Surrogate-model predictions

Calculations on Mg on Ca's site next to S on F's site in CaF2 (space group Fm-3m) with ML-predicted HSE06 yield a fixed-charge binding energy (q = 0) of 0.77 eV.

With ML-HSE06, we obtain for substitutional Be on the In site paired with Ta occupying one Ga site at nearest-neighbour distance in InGaZnO4 (space group P2/m) (an ordered alloy) a reaction energy gain for Be_In(0) + Ta_Ga(+2) → Be_In–Ta_Ga(+2) of 0.24 eV.

Calculations on a complex of Zr replacing a Mo atom and interstitial Cl in bulk 2H-MoS2 with ML-estimated HSE06 yield a binding energy, neutral complex from neutral partners of 2.13 eV.

With surrogate HSE06, we obtain for a nearest-neighbor pair of an extra, interstitial sodium atom and beryllium on the silicon site in α-quartz SiO2 a binding energy (positive if they attract) (Be_Si(-2) + Na_i(+1) → Be_Si–Na_i(-1)) of 2.87 eV.

With estimated HSE06, we obtain for a complex of the Hf-on-In substitution and F at an interstitial site at nearest-neighbour separation in zinc-blende InP (space group F-43m) a pair binding energy (Hf_In(+1) + F_i(-1) → Hf_In–F_i(0)) of 0.62 eV.

With surrogate HSE06, we obtain for interstitial Co atoms in the +1 charge state in HfO2 (monoclinic) an energy barrier for diffusion (excluding formation) of 3.04 eV.

Calculations on P in place of one B atom paired with W in place of one B atom in bulk hexagonal BN with estimated HSE06 yield a binding energy of the complex formed via P_B(-1) + W_B(-1) → P_B–W_B(-2) of 1.38 eV.

With surrogate HSE06, we obtain for Zn on Ge's site next to interstitial Na in Ge-I a binding energy, neutral complex from neutral partners of 1.46 eV.

Calculations on the Be_Si-H_C complex in zinc-blende SiC with estimated HSE06 yield a binding energy (positive if they attract) (Be_Si(-1) + H_C(+1) → Be_Si–H_C(0)) of 1.71 eV.

Calculations on S on interstitial sites with charge 0 in HfSiO4 (space group I41/amd) (zircon-type) with ML-estimated HSE06 yield a hopping barrier for long-range diffusion of 0.53 eV.

Calculations on mobile interstitial N in charge state -1 in GaP (zinc-blende) with ML-predicted HSE06 yield a migration energy of 1.59 eV.

With ML-HSE06, we obtain for Be substituting for Si paired with Li in place of one Zr atom in zircon, ZrSiO4 (remark: shallow levels aren't counted) a ε(-1/-2) measured down from the conduction band edge of 4.64 eV.

With ML-estimated HSE06, we obtain for the nearest-neighbour pair of Sr at a site normally held by C and one Mg atom in place of a host C atom in diamond a binding energy (positive if they attract) (Mg_C(-1) + Sr_C(0) → Mg_C–Sr_C(-1)) of 7.17 eV.

With surrogate HSE06, we obtain for a B atom occupying a Mg site next to an extra, interstitial Co atom in rock-salt MgO a E_B (neutral) of 2.59 eV.

With surrogate HSE06, we obtain for Zr substituting for Al immediately neighbouring B on the La sublattice in rhombohedral LaAlO3 (remark: shallow levels aren't counted) a -2/-3 thermodynamic level (from VBM) of 5.09 eV.

Calculations on the 0 state of interstitial Pd atoms in bulk 2H-WS2 with ML-predicted HSE06 yield an activation energy for migration of 0.8 eV.

Calculations on Ca on the In sublattice and a single Sn atom replacing In on neighbouring sites in bixbyite In2O3 with ML-estimated HSE06 (remark: shallow levels aren't counted) yield a transition level for +1/0 relative to the VBM of 0.36 eV.

Calculations on Te on O's site next to interstitial vanadium (V, which isn't a vacancy) in rutile GeO2 (space group P42/mnm) with estimated HSE06 yield an Eb for (Te_O–vanadium_i)^0 formed from Te_O^0 + vanadium_i^0 (positive if bound) of 0.52 eV.

Calculations on the 1NN complex of the Be interstitial with Te occupying one O site in wurtzite ZnO with ML-predicted HSE06 yield a Fermi-level-dependent binding energy at the valence band's top of -0.53 eV.

Calculations on substitutional Zr on the C sublattice diffusing with a C vacancy in rock-salt TiC with ML-estimated r2SCAN yield a migration barrier of 5.14 eV.

Calculations on substitutional Y on the Cu sublattice next to a vacancy on the O site in cuprite Cu2O with ML-predicted HSE06 (remark: shallow levels aren't counted) yield a transition level above valence band (+1/0) of 1.52 eV.

Calculations on the C_O-In_Zr pair in monoclinic ZrO2 with ML-predicted HSE06 (remark: shallow levels aren't counted) yield a transition level above valence band (+3/+2) of 2.98 eV.

With ML-estimated r2SCAN, we obtain for diffusing Sn interstitials carrying total charge 0 in GaN (space group P63mc) (wurtzite) a diffusion barrier of 1.45 eV.

Calculations on Cu occupying one Ga site in the first coordination shell of Li at a site normally held by Ga in zinc-blende GaAs with ML-estimated HSE06 (remark: shallow levels aren't counted) yield a transition level below conduction band (0/-1) of 1.15 eV.

Calculations on interstitially diffusing Co in the +2 charge state in Si (space group Fd-3m) (diamond-cubic) with ML-estimated r2SCAN yield a hopping barrier for long-range diffusion of 0.64 eV.

With estimated HSE06, we obtain for the Cu_Sn-P_Sn complex in litharge-type SnO (remark: shallow levels aren't counted) a ε(+1/0) measured down from the conduction band edge of 0.43 eV.

Calculations on Mg on Al's site next to interstitial Cr in α-Al2O3 with ML-predicted HSE06 yield a Fermi-level-dependent binding energy at the conduction band's bottom of -0.19 eV.

With ML-estimated HSE06, we obtain for the Te_O-V_Si complex in Si2N2O (space group Cmc21) (remark: shallow levels aren't counted) a ε(0/-1) − E_V of 3.33 eV.

Calculations on the 1NN complex of In substituting for Al with substitutional Ni on the Al site in wurtzite AlN with ML-predicted HSE06 yield a stabilization energy of the pair in In_Al(0) + Ni_Al(+1) → In_Al–Ni_Al(+1) of 0.01 eV.

Calculations on As on Ge's site next to B on Si's site in zinc-blende SiGe (an ordered alloy) with ML-HSE06 yield a binding energy (positive if they attract) (As_Ge(+1) + B_Si(-1) → As_Ge–B_Si(0)) of 0.36 eV.

With ML-HSE06, we obtain for Hf replacing a Zn atom next to Hf substituting for Zn in cubic ZnSe a pair binding energy for a Fermi level at the conduction band's bottom of 0.24 eV.

With ML-HSE06, we obtain for the first-neighbour pair formed by a single Li atom replacing Be and La occupying one Be site in wurtzite BeO a binding energy with pair and constituents neutral of 8.26 eV.